Properties predicted by machine learning (not simulated directly)

Calculations on Rb2CdSiS4 (space group F222) with ML-r2SCAN+rVV10 yield a hole effective mass of 2.09 m0.
Calculations on Te2O3F3 (space group R-3) with ML-r2SCAN+rVV10 yield a hole effective mass of 3.8 m0.
With ML-r2SCAN+rVV10, we obtain for NaLiTh2Tl2Cl12 (space group P-31c) a hole effective mass of 1.65 m0.
With ML-DFT (r2SCAN), we obtain for YNbF6 (space group Cmmm) a hole effective mass of 7.8 m0.